82Ta2O5-18Y2O3 glass (mol%) by ML-r2SCAN+rVV10 (remark: a learned potential made the glass) -> density 7.34 g/cm³
43.1HfO2-25.4SiO2-10.5Y2O3-21TiO2 glass (mol%) by ML-r2SCAN+rVV10 (remark: a learned potential made the glass) -> density 6.03 g/cm³